Estimates, from a fitted model

Table. ML-estimated lattice part of the thermal conductivity [W/(m K)].
Fe1.89Ni0.9Pd0.21P0.3B0.7, 4.2
RuP2Te, 10
barium ytterbium antimonide (Ba2YbSb2), 1.1
Ca3AlP3, 2.5
cubic cerium nickel iron silicide (Ce0.9Ni0.8Fe3.2Si12) (#204), 6.8
EuMg2O2, 5.8
TmAs2Ag, 2.6
palladium cobalt silicide (PdCoSi), 5.2
Nb0.95B0.05Sn2, 1.6
Ho2TeI, 2.8
CdAg2Ge, 0.8
Ca5Mg2Rh6 intermetallic, 4.0
LuNi0.97Co0.03Sb, 5.2
copper antimonide (Cu0.925Sb0.075), 2.1
dysprosium lithium antimonide (DyLi3Sb2), 2.6
PrMg2Bi2 intermetallic, 4.6